ML-G0W0 with spin-orbit coupling predicts that Na4Zn3Se5 [Pnma] has a predicted energy gap of 3.00 eV.

ML-r2SCAN with hybrid band edges predicts that an a-YErO3 gate dielectric on InGaAs2 (remark: a learned potential made the glass; this method failed a lab check; 4f levels left out) has a conduction band offset (CBO, YErO3 relative to InGaAs2) of 2.54 eV.

ML-r2SCAN+rVV10 with HSE06 band edges gives C15 YRh2(110) on cubic NaCl(100), coincidence cell 2 (remark: this method failed a lab check) an electron injection barrier of 1.72 eV.

ML-r²SCAN gives a (010) slab of HfNb2Ga2Cu4Ni [Cmmm] a r²SCAN ΔE_ads(H) of -0.61 eV.

ML-r2SCAN+U predicts that Hf2GeTc3O12 [I4_1md] has a G-modulus of 103 GPa.

ML-r2SCAN+rVV10 gives K2TcIBr5 [I4mm] an electron effective mass of 1.79 m0.

ML-r²SCAN gives a (110) slab of SrGa2B2O7 [Cmcm] a r²SCAN ΔE_ads(F) of 0.97 eV.

ML-HSE predicts that C16H16N2O2 [P-1] has a predicted energy gap of 3.57 eV.

ML-r2SCAN with HSE06 band edges gives titanium substituting for tantalum in Sr2InTaO6 [C2/m] (remark: further charges may be stable) a transition level ε(1+/0) measured from the VBM of 0.98 eV.

ML-r²SCAN predicts that Co3CrS4 [P-43m] has a plasma energy ħω_p of 0.75 eV.

ML-r²SCAN predicts that a (110) slab of ordered Hf0.5Zr0.5B2 [Immm] has a r²SCAN ΔE_ads(H) of -0.99 eV.

ML-r²SCAN gives SrMn2As2 [I4/mmm] a total (electronic + ionic) dielectric constant of 23.5.